ML-r2SCAN+U gives monoclinic NaCrO2F2 in #11 (remark: without LO-TO splitting) a highest Γ-point phonon frequency of 973 1/cm.
ML-r2SCAN+U predicts that rhombohedral Sr6TbCr(BO3)6 in #148 (remark: without LO-TO splitting) has a highest Γ-point phonon frequency of 1345 1/cm.